CaLa2AgAs4Pd4 in R-3m was studied in ML-DFT (r2SCAN), where its interband ε2 (3 eV) equals 11.0. Within ML-r²SCAN+D4, tungsten monophosphide in P4/nmm is found to have a density of 12.1 g/cm³. TbAu3B2 in P6/mmm was studied in ML-DFT (r2SCAN), where its interband ε2 (0.75 eV) equals 34.7. Within ML-DFT (r2SCAN), Y3Zn5Ir10 in P-1 is found to have a vibrational free energy (298 K) of -38 meV/atom. Li7Be2NbSiO10 in R3 was studied in ML-DFT (r2SCAN), where its minimum lattice thermal conductivity equals 2.23 W/(m K). Within ML-DFT (r2SCAN), HfSc2Ni4Bi4 in I-42m is found to have a zero point energy of 27.7 meV/atom. Within ML-r²SCAN+U, Pb2FeTaO6 in P21/c (at 300 K) is found to have a frequency below which heat is carried (50%) of 53.8 cm-1. Ba9Mg12Cu10Pt11 in P-3m1 was studied in ML-DFT (r2SCAN), where its interband ε2 (3 eV) equals 8.4.